| Formula | Case | Functional | Remark | Energy of formation of the defect with the Fermi energy at the gap centre, in the growth limit that favours it [eV] |
|---|---|---|---|---|
| orthorhombic copper zinc silicon sulfide | Cu-site Cr | an ML model of the study of a defect (r2SCAN, against HSE06's band edges) | further charges may be stable | 1.70 |